Learned estimates of DFT results for real and hypothetical materials

KZn2SnAs2P [Pm], tin on the zinc site (Sn_Zn) by ML-DFT-HSE06 (remark: further charges may be stable) -> transition level ε(1+/0) measured from the VBM 0.66 eV
ordered CdTe0.875Se0.125 [F-43m], tellurium on the cadmium site (Te_Cd) by ML-r²SCAN+rVV10 with HSE06 band edges (remark: further charges may be stable) -> transition level ε(1+/0) measured from the VBM 0.41 eV
La8AlGa3P12 [P222_1], phosphorus on the aluminum site (P_Al) by ML-r²SCAN with HSE06 band edges (remark: further charges may be stable) -> transition level ε(1+/0) measured from the VBM 0.63 eV
SrAl2S4 [P-1], S on Al's site by ML-DFT-HSE06 (remark: further charges may be stable) -> transition level ε(1+/0) measured from the VBM 1.24 eV
Bi2Se2S [R-3m], interstitial selenium (Se_i) by ML-r²SCAN+rVV10 with HSE06 band edges (remark: further charges may be stable) -> transition level ε(1+/0) measured from the VBM 0.38 eV
Cd2BrCl3 [R-3m], interstitial Cl by ML-r²SCAN+rVV10 with HSE06 band edges (remark: further charges may be stable) -> transition level ε(1+/0) measured from the VBM 1.81 eV
magnesium silicon nitride (MgSiN2) [Pna2_1], substitutional lutetium on the magnesium site (Lu_Mg) by ML-DFT-HSE06 (remark: further charges may be stable) -> transition level ε(1+/0) measured from the VBM 4.88 eV
Ca3Nb2O2(PO4)4 [P-1], oxygen vacancy defect (v_O) by ML-r²SCAN with HSE06 band edges (remark: further charges may be stable) -> transition level ε(1+/0) measured from the VBM 3.97 eV
dilithium tungstate (Li2WO4) [I4/mmm], hydrogen at an interstitial site (H_i) by ML-DD-RSH-CAM (remark: further charges may be stable) -> transition level ε(1+/0) measured from the VBM 3.91 eV
Ba2GeO4 [Imma], Ho on Ba's site by ML-DFT-HSE06 (remark: further charges may be stable; 4f levels left out) -> transition level ε(1+/0) measured from the VBM 4.44 eV
K2Te5 [C2/m], substitutional praseodymium on the potassium site (Pr_K) by ML-DD-RSH-CAM (remark: further charges may be stable; 4f levels left out) -> transition level ε(1+/0) measured from the VBM 0.87 eV
alpha-barium aluminum pentafluoride, interstitial fluorine (F_i) by ML-r²SCAN with HSE06 band edges (remark: further charges may be stable) -> transition level ε(1+/0) measured from the VBM 1.37 eV
BaSnTeSe [P4/nmm], interstitial tin (Sn_i) by ML-DFT-HSE06 (remark: further charges may be stable) -> transition level ε(1+/0) measured from the VBM 0.65 eV
BaAl2Se4 [Fddd], substitutional lanthanum on the barium site (La_Ba) by ML-DFT-HSE06 (remark: further charges may be stable) -> transition level ε(1+/0) measured from the VBM 3.21 eV
LaTa3O9 [C2/m], substitutional chlorine on the oxygen site (Cl_O) by ML-r²SCAN with HSE06 band edges (remark: further charges may be stable) -> transition level ε(1+/0) measured from the VBM 3.80 eV
SrZn2N2 [P-3m1], nitrogen vacancy defect (v_N) by ML-DFT-HSE06 (remark: further charges may be stable) -> transition level ε(1+/0) measured from the VBM 1.68 eV
C4H8Li2O8 [P-1], F on O's site by ML-r²SCAN+rVV10 with HSE06 band edges (remark: further charges may be stable) -> transition level ε(1+/0) measured from the VBM 3.35 eV
BiSbO4 [C2/c], Sn on Bi's site by ML-DFT-HSE06 (remark: further charges may be stable) -> transition level ε(1+/0) measured from the VBM 1.69 eV
AuPS4 [P-1], substitutional fluorine on the sulfur site (F_S) by ML-r²SCAN+rVV10 with HSE06 band edges (remark: further charges may be stable) -> transition level ε(1+/0) measured from the VBM 0.49 eV
SrSc2S4 [Pnma], substitutional magnesium on the scandium site (Mg_Sc) by ML-DD-RSH-CAM (remark: further charges may be stable) -> transition level ε(1+/0) measured from the VBM 0.18 eV
Be3Ca2Si2N6 [C2/c], substitutional carbon on the nitrogen site (C_N) by ML-r²SCAN with HSE06 band edges (remark: further charges may be stable) -> transition level ε(1+/0) measured from the VBM 0.30 eV
Zn3WN4 [Pmn2_1], substitutional scandium on the zinc site (Sc_Zn) by ML-DFT-HSE06 (remark: further charges may be stable) -> transition level ε(1+/0) measured from the VBM 3.31 eV
Mg2P2Se6 [R-3], substitutional iodine on the selenium site (I_Se) by ML-DFT-HSE06 (remark: further charges may be stable) -> transition level ε(1+/0) measured from the VBM 1.61 eV
Li4UO5 [I4/m], substitutional carbon on the oxygen site (C_O) by ML-r²SCAN with HSE06 band edges (remark: further charges may be stable) -> transition level ε(1+/0) measured from the VBM 2.27 eV
zirconium(IV) oxide (ZrO2) [C2/m], zirconium vacancy defect (v_Zr) by ML-DFT-HSE06 (remark: further charges may be stable) -> transition level ε(1+/0) measured from the VBM 1.41 eV
Ba2TiS4 [P2_1/m], substitutional niobium on the titanium site (Nb_Ti) by ML-DFT-HSE06 (remark: further charges may be stable) -> transition level ε(1+/0) measured from the VBM 2.54 eV
AgZn2InS4 [I-42m], substitutional germanium on the zinc site (Ge_Zn) by ML-DFT-HSE06 (remark: further charges may be stable) -> transition level ε(1+/0) measured from the VBM 1.29 eV
Ba3Si2As4 [C2/c], substitutional germanium on the arsenic site (Ge_As) by ML-r²SCAN+rVV10 with HSE06 band edges (remark: further charges may be stable) -> transition level ε(1+/0) measured from the VBM 0.24 eV
HfO2 [P42/nmc], interstitial Hf by ML-DFT-HSE06 (remark: further charges may be stable) -> transition level ε(1+/0) measured from the VBM 4.83 eV
AlIn3GaP5 [Pmma], phosphorus on the indium site (P_In) by ML-DFT-HSE06 (remark: further charges may be stable) -> transition level ε(1+/0) measured from the VBM 1.10 eV
lutetium orthoniobate (LuNbO4) [P2/c], hydrogen at an interstitial site (H_i) by ML-DFT-HSE06 (remark: further charges may be stable) -> transition level ε(1+/0) measured from the VBM 3.95 eV
Cd5OS4 [I-4m2], substitutional fluorine on the oxygen site (F_O) by ML-DFT-HSE06 (remark: further charges may be stable) -> transition level ε(1+/0) measured from the VBM 1.72 eV